Rough figures, taken from calculations and perturbed at random

Compound	Symmetry	Case	Theory	Remark	Result
rutile SnO2	-	Zn at a site normally held by Sn and the Zn_Sn substitutional defect on neighbouring sites	approximate HSE06	-	binding energy of the -3 complex 0.17 eV
cubic In2O3	-	Ga on the In sublattice directly beside W substituting for In	approximate HSE06	-	neutral-state association energy -0.04 eV
romarchite (SnO)	-	F_O-V_O complex	approximate HSE06	-	energy lowering upon pairing, F_O(+1) + v_O(+2) → F_O–v_O(+3) -0.01 eV
Hf0.5Zr0.5O2 in hafnia's polar orthorhombic form, with Hf and Zr in alternate (001) planes	-	Al substituting for Hf in the first coordination shell of a single O vacancy	approximate HSE06	-	ε(+1/0) referenced to the valence band edge 3.82 eV
rock-salt MgO	-	titanium substituting for magnesium beside fluorine in place of one oxygen atom	approximate HSE06	-	+3/+2 ionization level above the VBM 3.04 eV
monoclinic HfO2	P21/c	nearest-neighbour configuration of F on the O sublattice and Nb at a site normally held by Hf	approximate HSE06	-	+1/0 ionization level above the VBM 4.16 eV
zinc-blende GaP	-	single Ga vacancy immediately neighbouring O occupying one P site	approximate HSE06	v_Ga can rearrange into a lower defect	binding energy (positive if they attract) (O_P(+1) + v_Ga(-1) → O_P–v_Ga(0)) 1.49 eV
wurtzite GaN	P63mc	complex of a C atom occupying a N site and S in place of one N atom	approximate HSE06	-	binding energy for E_F pinned at mid-gap 0.45 eV
BeO	-	0 state of C(O) diffusing via V(O), wurtzite	approximate HSE06	-	migration energy (within the (0 0 1) plane) 3.02 eV
In0.5Ga0.5As, with In and Ga in alternate (001) planes (the real alloy is mostly random)	-	nearest-neighbor pair of a hydrogen interstitial and substitutional tin on the indium sublattice	approximate HSE06	-	binding energy (positive if they attract) (Sn_In(+1) + H_i(+1) + 2 e⁻ → Sn_In–H_i(0)) -0.09 eV
silicon	-	C on Si's site next to interstitial Ni	approximate HSE06	-	pair binding energy (C_Si(0) + Ni_i(0) → C_Si–Ni_i(0)) 0.17 eV
bixbyite Y2O3	-	vacancy on the Y sublattice and an extra H atom between lattice sites on neighbouring sites	approximate HSE06	the host may rearrange around v_Y–H_i(+2); the host may rearrange around v_Y(+1)	binding energy (positive if they attract) (v_Y(+1) + H_i(+1) → v_Y–H_i(+2)) 0.86 eV
C	Fd-3m	Sn_C-H_i pair	approximate HSE06	-	binding energy for all-neutral constituents 0.18 eV
hafnon, HfSiO4	-	nearest-neighbour pair of one Al atom in place of a host Si atom and the Al-on-Si substitution	approximate HSE06	the host may rearrange around Al_Si–Al_Si(+1)	energy of the +1/0 transition above the valence band top 0.27 eV
hexagonal La2O3	-	substitutional F on the O site and a single O vacancy side by side	approximate HSE06	-	binding energy (positive if they attract) (Fermi level at the host's own trapped hole's level) -0.28 eV
β-Ga2O3	-	interstitial Be, q = +2	approximate r2SCAN	-	kinetic barrier to long-range diffusion (along [0 1 0]) 1.01 eV
NiSi	Pnma	B on the Si site paired with a Si vacancy, orthorhombic	approximate r2SCAN	-	kinetic barrier to long-range diffusion (along [0 1 0]) 0.79 eV
monoclinic ZrO2	-	Nb_Zr-V_Zr pair	approximate HSE06	v_Zr can rearrange into a lower defect	binding energy (attraction positive) for Nb_Zr(+1) + v_Zr(-4) → Nb_Zr–v_Zr(-3) 1.34 eV
α-Al2O3	-	Al monovacancy in the first coordination shell of one La atom in place of a host Al atom	approximate HSE06	La_Al–v_Al can rearrange into a lower defect; v_Al can rearrange into a lower defect	pair binding energy (La_Al(0) + v_Al(-1) → La_Al–v_Al(-1)) 2.34 eV
WS2	P63/mmc	Ar interstitial carrying total charge 0, bulk 2H	approximate r2SCAN	r2SCAN's barrier changed by -0.38 eV from the smaller supercell to the larger, so it may not be converged in the cell's size	migration enthalpy (within the (0 0 1) plane) 1.62 eV
zinc-blende ZnS	-	Cl_int^+1	approximate r2SCAN	-	rate-limiting migration barrier (in all three dimensions) 0.87 eV
TiO2	P42/mnm	Cl_O bound to a nearest-neighbour O vacancy [+3], rutile	approximate HSE06	-	migration enthalpy (in all three dimensions) 1.98 eV
diamond-cubic Ge	Fd-3m	vacant Ge site beside P on the Ge site	approximate HSE06	-	binding energy of the complex formed via P_Ge(+1) + v_Ge(-3) → P_Ge–v_Ge(-2) 1.18 eV
Sc2O3	Ia-3	vacancy-assisted In on Sc sites (with V_Sc) in charge state -3, bixbyite	approximate r2SCAN	-	kinetic barrier to long-range diffusion (in all three dimensions) 2.56 eV
α-quartz SiO2	-	oxygen vacancy beside aluminum in place of one silicon atom	approximate HSE06	-	binding energy of the pair in charge state -1 0.26 eV
zinc-blende GaAs	-	Mg_Ga-S_As pair	approximate HSE06	-	pair binding energy for a Fermi level at the valence band's top 0.68 eV
SiC	P63mc	vacancy-mediated B diffusion, 4H, on C's site, paired with a vacancy of C, charge +1	approximate r2SCAN	-	activation energy for migration (within the (0 0 1) plane) 5.57 eV
alpha-CaF2	-	interstitial F atom adjacent to the F_i defect	approximate HSE06	-	ε(-1/-2) referenced to the valence band edge 2.12 eV
InGaZnO4	P2/m	In vacancy adjacent to an extra H atom between lattice sites, an ordered alloy	approximate HSE06	v_In–H_i(+2) can rearrange into a lower defect; the host may rearrange around v_In–H_i(+2); the host may rearrange around v_In–H_i(+1)	transition level below conduction band (+2/+1) 2.75 eV
w-AlN	-	lithium atom occupying an aluminum site beside boron substituting for aluminum	approximate HSE06	-	binding energy (positive if they attract) (between neutral defects) 0.38 eV
β-Si3N4	-	B substituting for Si paired with the O_N substitutional defect at nearest-neighbour distance	approximate HSE06	the host may rearrange around O_N(0)	binding energy of the neutral pair 5.12 eV
zinc-blende InP	-	indium vacancy	approximate HSE06	v_In can rearrange into a lower defect	transition level above valence band (-2/-3) 1.28 eV